Estimates, from a fitted model

# ML-estimated electrical resistivity [microhm-centimetres]; ML-estimated energy of formation [eV/atom]; ML-estimated hardness H [gigapascals]
KNbB2: 42.5 -0.32 7.8
Co1.94CuFe0.06S4: 469 -0.50 4.7
CePtIn3.68Zn0.32: 42.2 -0.63 3.0
KSn2As2: 190 -0.35 1.7
GdRh3O0.15C0.85: 156 -0.60 4.8
GdOsSi2: 122 -0.73 7.7
K0.95Fe0.186Ni1.674Se2: 200 -0.64 1.9
ErMg2B2C: 56 -0.43 9